ML estimates for real and hypothetical materials.

ML-DFT-r2SCAN gives Y2CoPtO (space group P4/mmm, No. 123) an abs. cross section per particle volume (small sphere in water, 700–1350 nm) of 6.71 μm²/μm³.